Machine-learning estimates, not calculations

When Fm-3m Rh(111) on I4/mcm TiSb2(112) is calculated with estimated r²SCAN+rVV10, the work of separation is 3.54 J/m². We ran estimated r²SCAN+rVV10 on Ba(110) on OsO2(110) (rutile structure) (remark: this method has passed no lab check, and failed one on pairs that react) and found that its work of separation is 2.85 J/m².